Estimates, from a fitted model

Each compound, then its ML-estimated bandgap [eV]
Al$_4$Rb$_{14}$O$_{13}$ | 4.03
RuZnO4 | 0.46
CdRb$_4$SeBr$_{10}$ | 2.61
SrSnBa | 0.71
Tl2AlGaSe4 | 1.72
AsPb$_3$S$_4$Cl (space group P6$_3$mc) | 1.92
CoTaS$_2$ | 0.26
Tl$_2$Pb$_{0.02}$Hg$_{2.98}$S$_4$ | 2.04
CoYb$_2$NaCl$_6$O$_{14}$ | 3.22
Cu$_2$CdSn$_{0.65}$Ge$_{0.35}$Se$_4$ (space group I$\bar{4}$) | 0.97
Bi$_4$EuO$_7$ | 1.80
ZnSrGeSe₄ | 2.45
Sr0.92Ba0.08ClI | 5.69
KNbTe2O7 | 3.70
Sb$_2$Se$_{1.49}$S$_{1.51}$ | 1.38
CdSbSeCl$_2$ | 2.30
CeV$_{1.84}$Ti$_{0.16}$BiO$_8$ | 1.77
Pb$_{0.02}$Ba$_{0.98}$Ag$_2$SnSe$_4$ | 1.38
Ga$_{0.98}$B$_{0.02}$As | 1.40
Mn$_{0.9}$Ba$_{0.1}$CoMo$_3$O$_8$ | 1.25
Ga$_5$Cd$_4$Tl$_4$Lu$_3$Se$_{18}$ | 1.93
FeGe$_3$Te$_{10}$As$_3$P | 0.59
Pr2TlCoSe3O15 | 2.82
WSe1.2S0.8 | 1.80
Si6In7Au3O27 | 3.14
In$_5$TlSe$_8$ | 1.74
La$_5$As$_2$Cl$_3$O$_9$ | 4.29
InHg$_4$As$_{1.57}$Br$_{4.43}$ | 2.10
CaHf0.1Ti0.9O3 | 3.36
Mn$_5$Sr$_6$O$_{15}$ | 1.96
Li1.7K0.3OsO3 | 0.05
HfS$_{1.4}$Se$_{0.6}$ | 1.65